# Learned estimates of DFT results for materials that may not exist

We ran an ML model of the study of adsorption in HSE06+D4 (starting from r2SCAN's structures) on the (112) Ag₂Al₅Ti₂La₂ surface (space group #139) and found that its adsorption energy of hydrogen from HSE06 with the D4 dispersion correction is -1.00 eV. We ran an ML model of the study of adsorption in HSE06+D4 (starting from r2SCAN+rVV10's structures) on the (111) surface of MnNi (space group P4/mmm) and found that its adsorption energy of oxygen from HSE06 with the D4 dispersion correction is -0.69 eV. We ran ML-r2SCAN on the (111) Cu₁₆V₆Si₇ surface (space group #225) and found that its *H₂O adsorption energy ΔE from r2SCAN is -0.85 eV. When the (100) surface of RhTl2 (space group I4/mcm) is calculated with ML-r2SCAN, the DFT-r2SCAN adsorption energy of atomic nitrogen is 1.28 eV. We ran ML-RPBE on the (10-11) surface of YPd2Pt3 (space group P6/mmm) and found that its RPBE ΔE_ads(*H) is -0.50 eV. When the (010) surface of MgZn2S3 (space group Cmc21) is calculated with ML-r2SCAN, the *H₂O adsorption energy ΔE from r2SCAN is -0.99 eV. We ran ML-r2SCAN on the (101̄2) Tl₇Hg₂ surface (space group #164) and found that its DFT-r2SCAN adsorption energy of atomic hydrogen is 0.50 eV. When the (010) Nb₃CP surface (space group #63) is calculated with ML-RPBE, the RPBE-calculated adsorption energy E_ads for CO is -1.96 eV. When the (101) GaAuDy surface (space group #62) is calculated with ML-r2SCAN, the *NH₃ adsorption energy ΔE from r2SCAN is -1.05 eV. We ran an ML model of the study of adsorption in HSE06 (starting from r2SCAN's structures) on the (201̄) GaSc₆P₂ surface (space group #12) and found that its HSE06-calculated hydrogen adsorption energy ΔE_H is -1.23 eV. We ran ML-r2SCAN on the (001) surface of SnIr6Au (space group P4/mmm) and found that its DFT-r2SCAN adsorption energy of atomic hydrogen is -0.30 eV. When the (101̄0) InCu surface (space group #194) is calculated with an ML model of the study of adsorption in HSE06+D4 (starting from r2SCAN's structures), the adsorption energy of hydrogen from HSE06 with the D4 dispersion correction is -0.11 eV. When the (11-1) surface of La4GaAsAu2 (space group C2/m) is calculated with ML-RPBE, the RPBE ΔE_ads(*H) is -0.50 eV. We ran ML-r2SCAN on the (211) surface of MgIn2SnP4 (space group I-42m) and found that its DFT-r2SCAN adsorption energy of atomic sulfur is -0.81 eV. When the (001) BiRh₁₂Y₃ surface (space group #123) is calculated with ML-r2SCAN, the DFT-r2SCAN adsorption energy of atomic hydrogen is -0.88 eV. We ran ML-RPBE on the (202̄1) TiMg₃ surface (space group #194) and found that its RPBE-calculated adsorption energy E_ads for NH₂ is -0.98 eV.